Approximate values from a learned model for materials that may not exist:

CdAl2O4 (Fd-3m) / ML-r2SCAN / lattice contribution to the thermal conductivity at 300 K (directional average, single isotope per element, r2SCAN + BTE) 13.1 W/(m K)
CoVNdB₅O₁₂ (R-3), at 300 K / ML-r2SCAN / k_L (no isotope scattering) 5.2 W/(m K)